Formula; Method; Remark; Valence offset (film less substrate) [eV]
P-4m2 InGaSb2(100) [zincblende (110)] with a P63/mmc BaNiO3(10-10) overlayer; ML-r²SCAN+rVV10 with HSE06 band edges; -; -2.35
P-3m1 CaMg2As2(0001) with a Pna21 MgGeN2(120) overlayer; ML-r²SCAN+rVV10 with HSE06 band edges; -; -1.63
Pnma CaTiO3(001) with a F-43m SiGe(110) overlayer; ML-r²SCAN+rVV10 with HSE06 band edges; -; 3.92
C2/c PrNbO4(110) with a R-3c Al2O3(01-12) overlayer; ML-r²SCAN+rVV10 with HSE06 band edges; 4f levels left out; -0.27
P-3m1 HfS2(0001) with a P63mc InN(10-10) overlayer; ML-r²SCAN+rVV10 with HSE06 band edges; -; 0.61
Pnma LaYO3(100) with a F-43m InAs(110) overlayer, coincidence cell 2; ML-r²SCAN+rVV10 with HSE06 band edges; -; 2.48
R-3c Al2O3(0001) with a Pnma Ca2Si(100) overlayer; ML-r²SCAN+rVV10 with HSE06 band edges; -; 5.44
P-3m1 CaCd2P2(10-11) on P4/nmm BiOI(001); ML-r²SCAN+rVV10 with HSE06 band edges; -; 2.48